Estimated by a model fitted to DFT

Mo2B(211)/Pt(100); ML-r2SCAN+rVV10; work of separation 5.19 J/m^2
ZrRh3(100)/Al(100); ML-r2SCAN+rVV10; work of separation 6.19 J/m^2